Estimates, from a fitted model

For each compound: ML-estimated band gap energy [eV]; ML-estimated Young's modulus [GPa]
ZnCa3(SF2)2: 4.72, 106
CsYSe2: 3.16, 58
Sc0.9985Ce0.0015AlO3: 6.53, 324
Ba5In4S7Se4: 2.51, 49.9
FeSeF: 1.53, 68
Sr(MnN)2: 0.99, 153
Cs2I6Re: 1.54, 15.3
As2BaNb2Se11: 1.23, 37.9